Predictions of a model fitted to DFT for possibly hypothetical materials

With ML-r2SCAN, we obtain for an isolated Rh solute atom in hexagonal Pd (palladium) [#194] a heat of solution ΔH_sol from the pure element of 0.20 eV.
Calculations on RbKS [P4/nmm] (at 300 K) with ML-r2SCAN+rVV10 yield a κ_lat without phonon-isotope scattering of 1.36 W m-1 K-1.
With ML-r2SCAN+rVV10 with HSE06 band edges, we obtain for antifluorite Mg2Si(110)/α-GaGeTe(0001), fit 2 a valence band lineup (film measured from the substrate) of 0.52 eV.
With ML-r2SCAN+rVV10 with HSE06 band edges, we obtain for Ga on P's site in Na2Sr3Ga2P7 [Pnnm] (remark: further charges may be stable) a trap level Et − Ev (+/0) of 0.25 eV.
With ML-HSE06, we obtain for tetragonal Al4RbAs3O2 [#115] an estimated energy band gap of 2.15 eV.
Calculations on an isolated Al solute atom in rhombohedral Bi (elemental bismuth) [#166] with ML-r2SCAN+rVV10 yield a heat of solution ΔH_sol from the pure element of 0.83 eV.
With ML-HSE06+SOC, we obtain for the interface of AlGaSb (Al content 87.5%) with InAs on a (001) InP substrate (remark: this method failed a lab check) a conduction band lineup (second layer measured from the first layer) of -1.05 eV.
Calculations on amorphous Al54P46 oxide with ML-r2SCAN+rVV10 (remark: a learned potential made the glass) yield a volumetric mass density of 2.61 g cm⁻³.
Calculations on In0.5625Al0.4375As/GaAs0.6875Sb0.3125 on In0.9375Ga0.0625P(001) with ML-HSE06+SOC (remark: this method failed a lab check) yield a conduction band lineup (second layer measured from the first layer) of -0.09 eV.
With ML-r2SCAN+U and HSE06, we obtain for monoclinic AgCu2FeCr2P2O11 [#5] an εs of 12.1.
With ML-r2SCAN, we obtain for a-HfO2 with a Ba3Tl metal gate (remark: a learned potential made the glass; this method failed a lab check) a metal gate effective work function of 3.23 eV.
With ML-r2SCAN with HSE06 band edges, we obtain for the ZrCr2–AlN(10-10) interface (remark: this method failed a lab check) a Schottky barrier to the conduction band of 2.54 eV.
With ML-r2SCAN+D4, we obtain for trigonal SeO (selenium monoxide) [#154] an estimated energy band gap of 1.59 eV.
With ML-HSE06+SOC, we obtain for the interface of GaSb with In0.1875Al0.3125Ga0.5As on a (001) GaSb substrate (remark: this method failed a lab check) a valence band lineup (first layer measured from the second layer) of 0.45 eV.
Calculations on Bi2MoWClO8F [C2/m] with ML-HSE06 yield an estimated energy band gap of 3.86 eV.
With ML-r2SCAN+rVV10, we obtain for the (001) facet of tetragonal MgSiAs2 (magnesium silicon arsenide) [#122] a specific surface energy of 1.04 J/m^2.
With ML-r2SCAN, we obtain for a neutral Ca vacancy defect (v_Ca) in tetragonal InPd2Ca2 [#109] (Ca-rich growth conditions) a formation enthalpy of 2.32 eV.
With ML-HSE06+SOC, we obtain for the interface of AlP with In0.25Al0.75As0.6875Sb0.3125 on a (001) InAs substrate (remark: this method failed a lab check) a valence band lineup (first layer measured from the second layer) of -0.44 eV.
With ML-r2SCAN+rVV10, we obtain for the (111) facet of cubic Pb2Sc2Te [#227] a specific surface energy of 0.55 J/m^2.
Calculations on the (10-3) facet of monoclinic Ga2Ba2Se5 [#15] with ML-r2SCAN yield a specific surface energy of 0.36 J/m^2.
With an ML model of a dielectric-dependent hybrid+SOC, we obtain for the interface of β-Al1.25In0.25Ga0.5O3 with β-Al0.75In0.5Ga0.75O3 on a (−201) β-Al0.75Ga1.25O3 substrate (remark: this method failed a lab check) a conduction band lineup (second layer measured from the first layer) of -0.63 eV.
With ML-r2SCAN+rVV10, we obtain for tetragonal NbAlBe2N4 [#121] a shear modulus of 96 GPa.
With ML-r2SCAN+rVV10, we obtain for Ca5P8 [C2/m] a valence-band hole effective mass of 0.71 m_0.
Calculations on monoclinic Zr8Y4SeN11 [#12] with ML-r2SCAN yield an intrinsic resistivity at 300 K of 34.4 μΩ-cm.